# ML estimates for materials that may not exist (not simulated directly)

Th4Ti9Te2Se11S3 in P3m1 | ML-r2SCAN+rVV10 | first (lowest) plasmon energy 18.1 eV
orthorhombic BiMg$_{5}$Pd$_{2}$ in Pmc2$_{1}$ | ML-DFT (r2SCAN) | first (lowest) plasmon energy 11.7 eV
cubic LaMn$_{2}$Bi in Fm-3m | ML-DFT (r2SCAN) | first (lowest) plasmon energy 12.7 eV
InZn9Sn2 in P4/mmm | ML-DFT (r2SCAN) | first (lowest) plasmon energy 12.4 eV
Ni6S2C in Fm-3m | ML-DFT (r2SCAN) | first (lowest) plasmon energy 19.3 eV
rhombohedral La$_{3}$Zr$_{3}$NbN$_{8}$ in R-3m | ML-DFT (r2SCAN) | first (lowest) plasmon energy 1.3 eV
monoclinic Sr$_{2}$Ir$_{2}$AlAg$_{3}$ in Cm | ML-DFT (r2SCAN) | first (lowest) plasmon energy 9.6 eV
Mo3MnCr2 in P4/mmm | ML-DFT (r2SCAN) | first (lowest) plasmon energy 11.0 eV
HfZn2Ge2 in Cmcm | ML-DFT (r2SCAN) | first (lowest) plasmon energy 16.4 eV
tetragonal Ca$_{4}$La$_{3}$YGa$_{5}$Ag$_{2}$ in P4/mbm | ML-DFT (r2SCAN) | first (lowest) plasmon energy 11.8 eV
tetragonal Ca$_{2}$Ga$_{3}$CuSn$_{8}$Pt$_{4}$ in P-4m2 | ML-DFT (r2SCAN) | first (lowest) plasmon energy 13.7 eV
Y2CuZn3Pd4 in P-4m2 | ML-DFT (r2SCAN) | first (lowest) plasmon energy 11.0 eV
monoclinic TiZr$_{5}$N$_{5}$ in C2/m | ML-DFT (r2SCAN) | first (lowest) plasmon energy 15.5 eV
triclinic LaZn$_{4}$Al in P1 | ML-DFT (r2SCAN) | first (lowest) plasmon energy 12.7 eV
tetragonal HfMg$_{2}$In$_{4}$Ga$_{2}$ in P4/mmm | ML-DFT (r2SCAN) | first (lowest) plasmon energy 12.6 eV
monoclinic Ce$_{2}$Pd$_{5}$Pt$_{5}$ in C2 | ML-DFT (r2SCAN) | first (lowest) plasmon energy 12.3 eV
orthorhombic Zr$_{3}$Ti$_{4}$NbIn$_{8}$Ag$_{6}$ in Amm2 | ML-DFT (r2SCAN) | first (lowest) plasmon energy 12.9 eV
tetragonal Cu$_{2}$ScPt$_{4}$Au$_{3}$ in P-4m2 | ML-DFT (r2SCAN) | first (lowest) plasmon energy 17.1 eV
monoclinic YSbAs$_{2}$ in Pm | ML-r2SCAN+rVV10 | first (lowest) plasmon energy 16.6 eV
LaNiAl4Ge2 in R-3m | ML-DFT (r2SCAN) | first (lowest) plasmon energy 15.0 eV
tetragonal SrMg$_{5}$Ag in I422 | ML-DFT (r2SCAN) | first (lowest) plasmon energy 9.6 eV
triclinic Sc$_{7}$Sn$_{4}$Ir$_{3}$Pd$_{4}$ in P-1 | ML-DFT (r2SCAN) | first (lowest) plasmon energy 13.6 eV
orthorhombic Li$_{2}$NiIr$_{2}$Zn in Amm2 | ML-DFT (r2SCAN) | first (lowest) plasmon energy 13.6 eV
monoclinic Ti$_{10}$NiSn$_{4}$Pt in Pm | ML-DFT (r2SCAN) | first (lowest) plasmon energy 16.4 eV
cubic MnFeCoRh in F-43m | ML-DFT (r2SCAN) | first (lowest) plasmon energy 9.6 eV
tetragonal Yb$_{9}$Be$_{3}$Si$_{11}$ in P4/mbm | ML-DFT (r2SCAN) | first (lowest) plasmon energy 15.7 eV
tetragonal ZrSrAs$_{2}$ in P4/nmm | ML-DFT (r2SCAN) | first (lowest) plasmon energy 14.8 eV
Y5Ga2Al in I4/mcm | ML-DFT (r2SCAN) | first (lowest) plasmon energy 13.1 eV
trigonal Sc$_{3}$NiAg$_{2}$Zn$_{3}$ in P-3m1 | ML-DFT (r2SCAN) | first (lowest) plasmon energy 12.4 eV
tetragonal Y$_{2}$Ag$_{3}$PtSi$_{4}$ in P-4m2 | ML-DFT (r2SCAN) | first (lowest) plasmon energy 15.1 eV
monoclinic Sc$_{4}$AsTe$_{4}$ in C2/m | ML-r2SCAN+rVV10 | first (lowest) plasmon energy 2.4 eV
orthorhombic LaCoGa$_{4}$ in Pmma | ML-DFT (r2SCAN) | first (lowest) plasmon energy 14.2 eV